Crystal & Symmetry & Functional & Compression modulus [GPa] \\
\hline
Cd2 Hg2 O1 S3 & No. 5 & ML-r²SCAN+rVV10 & 66 \\
Na2CaSnS4 & I-42m & ML-r²SCAN+rVV10 & 35.8 \\
Al1 Ga1 Sr1 Te4 & No. 125 & ML-r²SCAN & 25.8 \\
Hf3 Mg1 O12 Ra4 & No. 229 & ML-r²SCAN & 139 \\
Sc4Ni12AgB8 & R3m & ML-r²SCAN & 197 \\
Hg2ZnIn6Te5S4 & I-42d & ML-r²SCAN+rVV10 & 37.3 \\
Ir2 Mn1 Rh7 Zn10 & No. 35 & ML-GGA-PBEsol & 197 \\
B1 Co5 Ni3 & No. 63 & ML-r²SCAN & 217 \\
Ni1 Pd1 Pt1 Ta1 & No. 119 & ML-r²SCAN & 253 \\
V3 W5 & No. 166 & ML-GGA-PBEsol & 278 \\
NiAsSn3 & P21 & ML-r²SCAN+rVV10 & 73 \\
C2 Mg1 Ti4 & No. 139 & ML-r²SCAN & 136 \\
B1 K3 Se3 & No. 176 & ML-r²SCAN+D4 & 16.8 \\
C$_6$H$_6$N$_2$O$_4$ & No. 7 & ML-r²SCAN+rVV10 & 17.9 \\
Hf4 O10 Sr1 & No. 8 & ML-r²SCAN+U & 170 \\
Bi1 Hf2 Sb1 & No. 99 & ML-r²SCAN & 61 \\